Surrogate-model predictions

## α-quartz SiO2, interstitial Cr paired with a F atom at an interstitial site
ML-estimated HSE06 results
complex binding energy for total charge -1: 0.49 eV